Estimates for ideal, clean interfaces

At the estimated r²SCAN+rVV10 level, a Cs(110)/ScPd3(100) stack shows a work of separation of 1.25 J/m².
At the estimated r²SCAN+rVV10 level, a NiS(11-20)/Fe3O4(100) stack shows a work of separation of 1.46 J/m².
At the estimated r²SCAN+rVV10 level, a Sr2Sn(001)/CdP2(100) stack shows a work of separation of 1.03 J/m².
According to estimated r²SCAN+rVV10, a WC(10-11)/monoclinic MoO2(10-1) stack has a work of separation of 2.68 J/m².
According to estimated r²SCAN+rVV10, a BaAg5(11-21)/rhombohedral Ga2O3(01-12) stack (remark: this method failed a lab check: work of separation) has a work of separation of 1.24 J/m².
According to estimated r²SCAN+rVV10, a Rh(110)/TbZn(100) stack has a work of separation of 4.82 J/m².
At the estimated r²SCAN+rVV10 level, a Si(111)/LaN(100) stack shows a work of separation of 1.59 J/m².
At the estimated r²SCAN+rVV10 level, a ZrNi3(10-10)/Bi3Se4(0001) stack shows a work of separation of 2.45 J/m².